Estimated by a model fitted to DFT

{"compound": "1T'-MoTe₂(001) deposited on KSnAs(10-10)", "method": "ML-predicted r2SCAN+rVV10", "remark": "this method failed a lab check: work of separation", "work of separation [J/m²]": 0.4}
{"compound": "Pm-3m ScPt3(110) on Pm-3m PaIr3(110)", "method": "ML-predicted r2SCAN+rVV10", "work of separation [J/m²]": 5.6}
{"compound": "VN(100) deposited on LaMg₂(100)", "method": "ML-predicted r2SCAN+rVV10", "work of separation [J/m²]": 1.6}
{"compound": "Pm-3n Nb3Sn(111) on Pm-3n Nb3Te(100)", "method": "ML-predicted r2SCAN+rVV10", "work of separation [J/m²]": 3.9}
{"compound": "NiAl(110) deposited on SrPd₂(100)", "method": "ML-predicted r2SCAN+rVV10", "work of separation [J/m²]": 2.6}
{"compound": "YGe₃(001) deposited on KHoS₂(0001)", "method": "ML-predicted r2SCAN+rVV10", "remark": "this method failed a lab check: work of separation", "work of separation [J/m²]": 0.3}
{"compound": "Mo₂C(101) deposited on GaS(0001)", "method": "ML-predicted r2SCAN+rVV10", "remark": "this method failed a lab check: work of separation", "work of separation [J/m²]": 1.1}
{"compound": "CoB(001) deposited on MgAg(110)", "method": "ML-predicted r2SCAN+rVV10", "work of separation [J/m²]": 2.9}